Surrogate-model predictions

Calculations on R-3c Ni3C(11-23) on Fm-3m Co2MnSi(211) with ML-r2SCAN+rVV10 yield a work of separation of 4.09 J m⁻².
Calculations on NbP(001)/Y6WO12(01-12) with ML-r2SCAN+rVV10 (remark: this method failed a lab check: work of separation) yield a work of separation of 2.05 J m⁻².
Calculations on IrGe(101)/HgIn(01-12) with ML-r2SCAN+rVV10 yield a work of separation of 1.82 J m⁻².
Calculations on YB2(10-11)/Ca(110) with ML-r2SCAN+rVV10 yield a work of separation of 1.72 J m⁻².
With ML-r2SCAN+rVV10, we obtain for Pt(110)/GaPO4(10-12) (remark: this method failed a lab check: work of separation) a work of separation of 1.47 J m⁻².
With ML-r2SCAN+rVV10, we obtain for Ti3AlC(111)/BaZrN2(001) (remark: this method failed a lab check: work of separation) a work of separation of 1.2 J m⁻².
With ML-r2SCAN+rVV10, we obtain for Mo3Ge(100)/AgCl(100) (remark: this method failed a lab check: work of separation) a work of separation of 1.99 J m⁻².
Calculations on Fm-3m BaO(100) on P-3m1 AgScSe2(10-12) with ML-r2SCAN+rVV10 yield a work of separation of 0.88 J m⁻².